Estimates, from a fitted model

# ML-estimated fundamental band gap [eV]; ML-estimated room-temperature thermal conductivity [W m⁻¹ K⁻¹]; ML-estimated atomic volume Ω [Å³]; ML-estimated isotropic shear modulus [GPa]; ML-estimated melting point [kelvin]
Eu2CdSb2, 0.56 0.96 31 24.5 1366
Si₃Gd₀.₁La₃.₉O₁₂, 6.72 2.85 13.4 57 2095
CsVS3, 1.34 0.89 28 7.5 927
MnCd0.06Co0.94Sb3O8, 2.18 2.64 12.8 51 1327
Cd₀.₉₆Ba₀.₀₄Se, 1.83 3.60 28 14.9 1472
FeCs₂Se₂, 1.79 0.85 36 8.0 1069
CoSn₂S₂N₂, 1.33 5.5 17.0 42.0 1281
La₀.₉₅Pr₀.₀₅NbO₄, 4.38 2.53 13.9 44.6 1918
Ca₀.₈Ba₀.₂H₂, 3.71 3.82 13.4 29.4 1202
CaI₁.₅Br₀.₅, 5.84 1.35 39 8.3 1024
RhSr₄SbO₈, 2.07 1.44 14.0 63 1873
Ba5Bi0.08O15Ta3.92, 4.06 1.74 14.3 62 2009
Li8TiO6, 4.52 4.03 8.7 67 1392
TbS₄As, 2.34 2.08 23 19.9 1191
SrBr₆, 2.31 0.56 35 5.1 451
BaNa₂SiS₄, 4.24 1.34 24 17.4 1338
Bi₂Ta₂CaSe₉, 0.85 0.75 26 20.9 1269
Co₂.₀₈Ni₀.₉₂O₄, 1.40 8.0 9.6 57 1770
Ga₂Mg₂SrBN₅, 3.29 3.38 12.5 63 1674
Li₂In₁.₉₆Ga₀.₀₄GeSe₆, 2.33 1.66 26 15.7 1041
PbCu₂SbSe₄, 0.95 0.94 25 18.0 830
Re₅Li₃Ca₆O₂₅, 3.38 1.99 12.8 34.1 1235
TlBiS3, 1.06 0.68 26 16.6 838
In₂BaGeS₆, 2.92 0.82 25 19.1 1267
TlScP₂Se₆, 1.65 1.08 27 11.2 1066
Cr0.61Ga0.39CuO2, 2.94 3.92 11.0 61 1809
P₂Se₂O₉ [P2₁/c, No. 14], 4.89 3.70 12.9 31.9 765
TmCsO₂, 4.82 2.11 18.0 46.9 2003
NiCsC₃N₃, 3.14 2.18 18.7 13.4 808
Cu0.5SiIn1.2425Bi0.5075S4, 1.85 0.86 23 20.8 1150
RbPrS0.5Se1.5, 2.98 1.64 32 22.4 1618
K2Fe2Ga2O7, 2.72 3.69 15.4 26.1 1457